These calculated values have been blurred a little, so none is exact.

According to approximate r²SCAN (VASP, unrelaxed, k points: 4), the ΦBn shift for arsenic in place of silicon on the film side of the interface between amorphous Ti0.50(Si,Ge)0.50 and the underlying Si0.5Ge0.5 (site 3, surrounded by 7 Ti and 2 Si, sample 2) equals -0.02 eV.
For the indium impurity occupying germanium site 3 in plane 2, surrounded by 1 Ge and 3 Si, at an amorphous Ti0.50(Si,Ge)0.50 contact on Si0.5Ge0.5 (sample 7), approximate r²SCAN (Ansatz, unrelaxed, spin orbit: False) gives the ΦBn shift as about 0.74 eV.
What does approximate HSE06 with spin–orbit coupling give for the ΦBn shift of substitutional B on Si site 2 (1 Ni and 3 Si neighbors) in layer 1 of the a-Ni0.50Si0.50/Si interface (sample 3)? about 0.16 eV.
Question: For the tin dopant replacing silicon at film site 8, next to 8 Ti and 1 Si atoms, in sample 2 of an amorphous Ti0.62Si0.38 contact to silicon, what is the ΦBn shift in approximate r²SCAN (VASP, relaxed, k points: 4, spin orbit: False)? Answer: 0.2 eV.
Estimated ΦBn shift for S for Ge in the film (site 15, with 5 Ti and 1 Ge as neighbours) at a contact of amorphous Ti0.50(Si,Ge)0.50 on Si0.5Ge0.5, wide sample 7 (approximate HSE06 with spin–orbit coupling): 0.0 eV.
With exchange and correlation described by approximate HSE06 with spin–orbit coupling, the ΦBn shift for the carbon interstitial at site 2, 1-fold coordinated by titanium, in an amorphous Ti0.33(Si,Ge)0.67 contact layer on Si0.5Ge0.5 (sample 4) is 0.00 eV.
For a system consisting of a-Ti0.33Si0.67/Si (contact sample 3, dopant: As_Si, plane 3, site 1, NN: 4 Si), the approximate r²SCAN (Ansatz, unrelaxed) ΦBn shift is about -0.74 eV.
For a-Ti0.33Si0.67/Si (contact sample 1, dopant: P_Si, plane 5, site 1, NN: 4 Si), we find the approximate r²SCAN (VASP, unrelaxed, k points: 2) ΦBn shift to be -1.1 eV.
The table lists the approximate r²SCAN (VASP, unrelaxed, spin orbit: False) ΦBn shift for a-Ti0.50Si0.50/Si (contact sample 20, dopant: Sb_Si, plane 1, site 1, NN: 4 Si) as -0.62 eV.
Checked the approximate r²SCAN (Ansatz, on VASP's structure) ΦBn shift for substitutional Al on Si site 3 (1 Ti and 3 Si neighbors) in layer 1 of the a-Ti0.33Si0.67/Si interface (sample 4) and got 0.29 eV.
